# A fitted model's guesses for materials that may not exist

Calculations on tetragonal Rb2Cs2TeO5 (space group P4_2/mnm) (calculated at 300 K) with ML-r2SCAN yield a median heat-carrier MFP of 6 nm. With ML-r2SCAN+rVV10, we obtain for NaCaAlAs2 (space group Cmc21) (at 300 K) a median heat-carrier MFP of 24 nm. Calculations on rhombohedral ScGeB2NO4 (space group R3) (calculated at 300 K) with ML-r2SCAN+rVV10 yield a median heat-carrier MFP of 57 nm. Calculations on monoclinic AlBa2GeAs (space group P2_1/m) (calculated at 300 K) with ML-r2SCAN+rVV10 yield a median heat-carrier MFP of 20 nm.